Estimated by a model fitted to DFT

Within estimated r2SCAN, interstitial sulfur diffusion in zinc-blende gallium arsenide in F-43m (+1 charge state) is found to have a migration barrier of 0.93 eV.

Interstitial gallium diffusion in zinc-blende aluminum arsenide in F-43m (+1 charge state) was studied in ML-estimated r2SCAN, where its migration barrier equals 1.2 eV.

V_Al-mediated Ni_Al diffusion in fcc aluminum in Fm-3m was studied in estimated r2SCAN, where its migration barrier equals 1 eV.

V_Ga-mediated Ni_Ga diffusion in wurtzite gallium nitride in P6_3mc (-2 charge state) was studied in ML-estimated r2SCAN, where its migration barrier equals 2.48 eV.

Within surrogate HSE06, Nb on Mo's site next to interstitial Li in 2H-MoS2 in P63/mmc is found to have an E_bind (Nb_Mo[-1] + Li_i[+1] → (Nb_Mo–Li_i)[0], energy released on pairing) of 0.37 eV.

Fe_Al–Ge_Al in w-aluminum nitride was studied in estimated HSE06 (remark: shallow levels aren't counted), where its charge-state transition level (-2/0) referenced to the VBM equals 5.11 eV.

Mo_Y–Ti_Y in C-type yttria was studied in surrogate HSE06, where its E_bind (Mo_Y[-1] + Ti_Y[-1] → (Mo_Y–Ti_Y)[-2], energy released on pairing) equals 0.4 eV.

Interstitial Co next to interstitial Co in beta-Ga2O3 in C2/m was studied in ML-HSE06, where its E_bind (neutral pair from neutral constituents, energy released on pairing) equals -0.12 eV.